Machine-learning estimates for real and hypothetical materials (not simulated directly):

La(111) deposited on ε-TaN-type TaN(11−20)
functional: ML-r2SCAN+rVV10
remark: this method failed a lab check
work of separation W_sep: 2.70 J m-2

amorphous Ge22Si11As34Se33
functional: ML-r2SCAN+D3
remark: a learned potential made the glass
energy of formation per atom: -0.07 eV per atom

Mo(111) contact to GeS monolayer
functional: ML-r2SCAN+rVV10 with HSE06 band edges
remark: this method failed a lab check
n-type Schottky barrier: 1.08 eV

amorphous HfO2–Nb2O5–PbO–P2O5 (57.1 mol% HfO2, 12.5 mol% Nb2O5, 23.8 mol% PbO, 6.5 mol% P2O5)
functional: ML-r2SCAN+rVV10
remark: a learned potential made the glass
Young's modulus E: 78 GPa

Ti2SrCaO6 (P4/mmm), (101)-oriented surface
functional: an ML model of the study of adsorption in HSE06+D4 (starting from r2SCAN's structures)
hydrogen adsorption energy E_ads at the HSE06-D4 level: -0.19 eV

AgMg(110) deposited on V-terminated V2AlC(0001)
functional: ML-r2SCAN+rVV10
remark: this method failed a lab check
work of separation W_sep: 3.15 J m-2

NiNa2AsO6 (C2/c)
functional: ML-r2SCAN+U
compression modulus: 92 GPa

RuMn (R-3m)
functional: ML-GGA-PBEsol
shear modulus: 148 GPa

LaMg2(110)/PrAlO3(01-12)
functional: ML-r2SCAN+rVV10 with HSE06 band edges
remark: this method failed a lab check; 4f levels left out
n-type Schottky barrier: 1.70 eV

Ni75Ir19Ta6 glass
functional: ML-r²SCAN
remark: a learned potential made the glass
ΔE_form: 0.08 eV per atom

AgRu3Li3 (P-1)
functional: ML-r²SCAN
compression modulus: 85 GPa

amorphous Bi2O3–Nb2O5–TiO2 (68.6 mol% Bi2O3, 21.9 mol% Nb2O5, 9.5 mol% TiO2)
functional: ML-r2SCAN+rVV10
remark: a learned potential made the glass
Young's modulus E: 52.4 GPa

monolayer SnS on PdTe2
functional: ML-r2SCAN+rVV10 with HSE06 band edges
remark: this method failed a lab check
n-type Schottky barrier: 1.31 eV

Mn3SiSbTe3Se (C2)
functional: ML-r²SCAN
formation energy from the elements: -0.39 eV per atom

amorphous Au76Si24 oxide
functional: ML-r2SCAN+rVV10
remark: a learned potential made the glass
ΔE_form: -1.28 eV per atom

Ca2IrAgN (P4/mmm), Ir and Ca on each other's sites, charge: 0
functional: ML-r²SCAN
antisite pair formation energy (nearby sites): 4.11 eV